Estimates, from a fitted model

# ML-estimated electrical resistivity ρ [μΩ cm]; ML-estimated volume per atom [Å³]; ML-estimated highest phonon frequency [cm⁻¹]; ML-estimated Young's modulus [gigapascals]
TiCo1.63Si0.37: 99 12.56 420 261
Co0.4Ni0.6Te1.77: 64 22.0 241 68
Zr3GeC2: 36.1 15.05 600 282
Fe2Au: 22.9 13.89 249 139
GaGeBi: 83 27.4 252 63
InPd2Yb: 25.0 18.57 171 85
CoSnCe: 187 21.6 223 104
Ni0.2Y0.8Si: 73 19.44 377 164
Pr0.2Sm0.8: 111 33.3 122 47.7
Mn3AgCe: 124 18.40 258 94
Nb2In0.88Sn0.12C: 48.6 15.68 629 235
EuSiBi: 277 28.5 333 63
Cr2CaAs2: 51 18.70 278 78
B2GdGe3: 78 15.38 623 170
Gd2Sb: 180 28.7 153 83
Eu0.03Mg4As5.97Ir7: 189 15.53 328 164
SnNi6Y12: 193 24.2 199 72
Pr2Ge2Pb: 102 25.4 197 83
Ba2Re3O9: 104 13.39 722 192
MgAl3O: 33.6 15.40 409 119
EuSbS: 222 27.1 239 67
In4FeCe (Cmcm, orthorhombic): 64 22.7 207 94
SbCuP (Pmn2_1, orthorhombic): 39.7 19.50 356 103
BiCe3O (Pm-3m, cubic): 164 25.7 259 85
ZnNi2P2 (I4/mmm): 27.1 13.01 430 149
RuZn3Er10: 151 25.6 170 74
Nb3AuC2: 60 13.54 683 256
Sn2NdCa2: 86 30.7 194 63
CeBSn2Ru2: 105 18.07 550 164
Sn3Mn5: 185 17.61 252 114
SnV: 136 18.73 297 164
CrTbSi3: 131 16.06 427 194